Machine-learning estimates, not calculations

Rh(111) on NiGe(111) (MnP structure) was studied in surrogate r²SCAN+rVV10 (remark: this method has passed no lab check, and failed one on pairs that react), where its separation work equals 3.91 J m-2. Within surrogate r²SCAN+rVV10, Pm-3n Nb3Pt(110) on Fm-3m Al(100) is found to have an ideal work of separation (W_sep) of 4.04 J m-2. Within surrogate r²SCAN+rVV10, the BiI₃(01-12)/Bi₂Al₄O₉(001) interface is found to have an ideal work of separation (W_sep) of 0.6 J m-2. the PdSi(111)/WSe₂(0001) interface was studied in surrogate r²SCAN+rVV10 (remark: this method failed a lab check: work of separation), where its ideal work of separation (W_sep) equals 0.67 J m-2. Pm-3m VRh3(100) on Fd-3m HfMo2(111) was studied in surrogate r²SCAN+rVV10, where its ideal work of separation (W_sep) equals 5.67 J m-2. Within surrogate r²SCAN+rVV10, the Zr₂InN(0001)/SrBr₂(001) interface (remark: this method failed a lab check: work of separation) is found to have an ideal work of separation (W_sep) of 0.8 J m-2. Immm RbO(011) on Fm-3m CeO2(111) was studied in surrogate r²SCAN+rVV10, where its ideal work of separation (W_sep) equals 0.45 J m-2. Within surrogate r²SCAN+rVV10, the V₃B₄(112)/BaWO₄(101) interface (remark: this method failed a lab check: work of separation) is found to have an ideal work of separation (W_sep) of 0.7 J m-2. the bcc W(110)/NdHg(110) interface was studied in surrogate r²SCAN+rVV10, where its ideal work of separation (W_sep) equals 3 J m-2. the Nd₂O₂Se(0001)/RbPrSe₂(0001) interface was studied in surrogate r²SCAN+rVV10, where its ideal work of separation (W_sep) equals 0.2 J m-2. the Mn₂Au(001)/MgAg(111) interface was studied in surrogate r²SCAN+rVV10, where its ideal work of separation (W_sep) equals 2.28 J m-2. Within surrogate r²SCAN+rVV10, C2/m TiO(20-1) on Pm-3m ZrIr3(100) is found to have an ideal work of separation (W_sep) of 4.21 J m-2. Within surrogate r²SCAN+rVV10, a film of Y(0001) on OsO₂(110) (remark: this method has passed no lab check, and failed one on pairs that react) is found to have a separation work of 5.15 J m-2. P-3m1 ZrTe2(0001) on R3m InSe(0001) was studied in surrogate r²SCAN+rVV10 (remark: this method failed a lab check: work of separation), where its ideal work of separation (W_sep) equals 0.28 J m-2. Within surrogate r²SCAN+rVV10, the Ta₂N(11-2-1)/Hf₂Ge(112) interface is found to have an ideal work of separation (W_sep) of 3.58 J m-2. the Ti₈C₅(01-12)/Pt(100) interface was studied in surrogate r²SCAN+rVV10, where its ideal work of separation (W_sep) equals 4.85 J m-2.